compound  space group  method  result
monoclinic Zr₂₈Si₃₀Ni₇Ru  #12  ML-r²SCAN  plasma frequency 2.0 eV
tetragonal TiVGe  #139  ML-r²SCAN  plasma frequency 3.4 eV
tetragonal Sr₁₆CoPb₁₀Se₂S  #82  ML-r2SCAN+rVV10  plasma frequency 1.3 eV
tetragonal BaGaPdGe₂  #129  ML-r²SCAN  plasma frequency 4.4 eV
tetragonal Sc₂YZn₅  #139  ML-r²SCAN  plasma frequency 3.8 eV
tetragonal Tl₃Ni₆AgBiPt₃  #123  ML-r²SCAN  plasma frequency 3.5 eV
tetragonal La₁₈Ta₃AlSn₂  #115  ML-r²SCAN  plasma energy in r2SCAN 2.0 eV
orthorhombic ordered Cu₂Ga₀.₅Al₀.₅  #65  ML-r²SCAN  plasma frequency 8.2 eV
monoclinic Ti₉Nb₃GaSn₂  #14  ML-r²SCAN  plasma frequency 1.8 eV
monoclinic Zr₈O₃As  #12  ML-r²SCAN  plasma frequency 2.6 eV
trigonal BaCa₃Ga₃SbRh₂  #157  ML-r²SCAN  plasma frequency 3.2 eV
Sr4Pd3Ag  Pmm2  ML-r²SCAN  plasma frequency 3.4 eV
hexagonal Mg₆GaGe₂  #189  ML-r2SCAN+rVV10, from the Fermi surface  mean plasma frequency 4.4 eV
Y2ZrCo  Cmcm  ML-r²SCAN  plasma frequency 2.3 eV
hexagonal BaTi₃Cu₂  #191  ML-r²SCAN  plasma frequency 2.5 eV
cubic La₆Sn₂C  #225  ML-r²SCAN  plasma frequency 2.9 eV
triclinic RbHg₂F₈  #2  ML-r²SCAN  plasma frequency 1.1 eV
orthorhombic CaZn₂Si  #63  ML-r²SCAN  plasma frequency 4.0 eV
rhombohedral Sc₄RhAg₂In  #166  ML-r²SCAN  plasma frequency 3.8 eV
trigonal Hf₅Rh₂B₁₂  #156  ML-r²SCAN  plasma frequency 2.7 eV
hexagonal SrAu₆Sb₄  #174  ML-r²SCAN  plasma frequency 3.5 eV
tetragonal Sr₂PtFe  #123  ML-r²SCAN  plasma frequency 2.6 eV
CaLaAu  P-62m  ML-r²SCAN  plasma frequency 2.5 eV
tetragonal LaGa₂Sb  #123  ML-r²SCAN  plasma frequency 6.1 eV
WRh4Pt4  I4/mmm  ML-r²SCAN  plasma frequency 5.2 eV
orthorhombic IrV₂O₆  #65  ML-r²SCAN  plasma frequency 2.2 eV
Sr2Ag3Zn4In  P-4m2  ML-r²SCAN  plasma frequency 5.1 eV
hexagonal Ti₁₁NiBi₂Sb₃  #189  ML-r²SCAN  plasma frequency 1.8 eV
monoclinic Hf₂Ta₃In₃Ag₃Pt₆  #5  ML-r²SCAN  plasma frequency 2.3 eV
cubic MgNi₄Au  #216  ML-r²SCAN  plasma frequency 4.5 eV
monoclinic Y₂ScZrBi₄  #10  ML-r2SCAN+rVV10  plasma frequency 3.3 eV
orthorhombic SrIrIn₄  #63  ML-r²SCAN  plasma frequency 4.4 eV